formula, functional, remark, density [g/cm³]
"Si–P–Sr–O glass (26.1 at.% Si, 5.3 at.% P, 1.7 at.% Sr and 67 at.% O)", ML-r2SCAN+rVV10, a learned potential made the glass, 2.37
Ni4Zr glass, ML-r2SCAN, a learned potential made the glass, 8.55
"Ta–Hf–Si–O glass (13.1 at.% Ta, 10.3 at.% Hf, 7.8 at.% Si and 68.8 at.% O)", ML-r2SCAN+rVV10, a learned potential made the glass, 6.69
amorphous Ti57Zr41B2, ML-r2SCAN, a learned potential made the glass, 5.50
amorphous Sr93Zr4W3 oxide, ML-r2SCAN+rVV10, a learned potential made the glass, 4.54
"Sc–Hf–O–N glass (34.9 at.% Sc, 8.2 at.% Hf, 33 at.% O and 23.9 at.% N)", ML-r2SCAN+rVV10, a learned potential made the glass, 5.17
amorphous Si92Ba8 oxynitride with 52% N, ML-r2SCAN+rVV10, a learned potential made the glass, 3.02
amorphous La55Ti25Nb20 oxide, ML-r2SCAN+rVV10, a learned potential made the glass, 5.51
FeBiTa glass (atomic ratio Fe:Bi:Ta = 48:42:10), ML-r2SCAN, a learned potential made the glass, 9.92
amorphous Zr89Li11 oxide, ML-r2SCAN+rVV10, a learned potential made the glass, 5.32
SbPSe glass (atomic ratio Sb:P:Se = 35:9:56), ML-r2SCAN+rVV10, a learned potential made the glass, 4.97
"Ba–Si–Y–O glass (28.4 at.% Ba, 10 at.% Si, 5.2 at.% Y and 56.3 at.% O)", ML-r2SCAN+rVV10, a learned potential made the glass, 5.04
amorphous Bi38Al24Fe23Si15 oxide, ML-r2SCAN+rVV10, a learned potential made the glass, 6.03
"Hf–Si–Al–O–N glass (22.3 at.% Hf, 11.6 at.% Si, 9 at.% Al, 9.1 at.% O and 48 at.% N)", ML-r2SCAN+rVV10, a learned potential made the glass, 7.29
GeSbS glass (atomic ratio Ge:Sb:S = 53:5:42), ML-r2SCAN+rVV10, a learned potential made the glass, 4.02
InSnAsS glass (atomic ratio In:Sn:As:S = 13:4:3:80), ML-r2SCAN+rVV10, a learned potential made the glass, 3.07
"B–La–O–N glass (22.4 at.% B, 19 at.% La, 51.6 at.% O and 7 at.% N)", ML-r2SCAN+rVV10, a learned potential made the glass, 4.75
CoAlNiP glass (atomic ratio Co:Al:Ni:P = 77:8:3:12), ML-r2SCAN, a learned potential made the glass, 7.93
NiSiB glass (atomic ratio Ni:Si:B = 68:24:8), ML-r2SCAN, a learned potential made the glass, 7.53
GaAlSeS glass (atomic ratio Ga:Al:Se:S = 26:8:23:43), ML-r2SCAN+rVV10, a learned potential made the glass, 3.53
amorphous Zn59W19Ge18In4 oxide, ML-r2SCAN+rVV10, a learned potential made the glass, 5.75
GeSbTe glass (atomic ratio Ge:Sb:Te = 4:43:53), ML-r2SCAN+rVV10, a learned potential made the glass, 5.85
amorphous Ta11S52Te37, ML-r2SCAN+rVV10, a learned potential made the glass, 4.50
"Zn–Y–Zr–Al–O glass (14.4 at.% Zn, 10.7 at.% Y, 8.2 at.% Zr, 7.8 at.% Al and 58.8 at.% O)", ML-r2SCAN+rVV10, a learned potential made the glass, 5.00